Surrogate-model predictions

[estimated DFT-HSE06] zinc-blende GaAs (space group F-43m), vacancy of Ga next to interstitial Fe: E_bind (energy cost of separating the pair) for Fermi level at the valence band maximum = 1.03 eV